Neural-network predictions for materials that may not exist

When Rb₃Bi₃CeTe₈ (space group P2/c) is calculated with ML-HSE, the predicted band gap is 1.12 eV.
We ran ML-HSE on CdMgGe₂P₄ (space group P2₁2₁2) and found that its predicted band gap is 1.97 eV.
When Cs₃Y₂NpS₆ (space group C2/m) is calculated with ML-G0W0 with spin-orbit coupling, the predicted band gap is 1.87 eV.
We ran ML-HSE on Si₁₆TeS₃₁ (space group P2₁2₁2) and found that its predicted band gap is 3.12 eV.
We ran ML-G0W0 with spin-orbit coupling on Sr₃Bi₄Pb₂C₃O₁₇ (space group R3m) and found that its predicted band gap is 3.71 eV.
When NaOH·H₂O (space group C2/m) is calculated with ML-HSE, the predicted band gap is 6.07 eV.
We ran ML-HSE on Th4Zr9Ti3VIn12Si3 (space group Cmcm) and found that its predicted band gap is 0.00 eV.
We ran ML-HSE on Zn₃SiO₄(O₂) (space group C222₁) and found that its predicted band gap is 3.76 eV.
We ran ML-HSE on CsKAgSbS₄ (space group Cmcm) and found that its predicted band gap is 2.44 eV.
When TlB₇P₈S₃₂ (space group I4̄) is calculated with ML-HSE06+D3, the predicted band gap is 2.83 eV.
We ran ML-HSE on Rb2LiVF6 (space group C2/m) and found that its predicted band gap is 3.58 eV.
When Cd₂₀Ge₂Si₁₈AsN₃₉ (space group P1) is calculated with an ML model of an optimally tuned hybrid with spin-orbit coupling, the predicted band gap is 2.35 eV.